ML estimates for real and hypothetical materials

Crystal; Symmetry; Functional; Absorption cross section per unit volume of a small sphere in water from 700 to 1350 nm [μm²/μm³]
trigonal BiAuS; P3m1, no. 156; ML-r2SCAN+rVV10; 3.17
cubic SrGa3Rh; Pm-3m, no. 221; ML-r2SCAN; 4.53
CoCuAl4; I41/amd; ML-r2SCAN; 3.75
tetragonal Ca2Ni4Sb3P; P-4m2, no. 115; ML-r2SCAN; 7.59
tetragonal Y3Au5; P4/mmm, no. 123; ML-r2SCAN; 7.88
Ta4PdRu; P4/mmm; ML-r2SCAN; 4.13
ScNbInC; P-3m1; ML-r2SCAN; 5.02
cubic Rh2CuAl; Fm-3m, no. 225; ML-r2SCAN; 6.17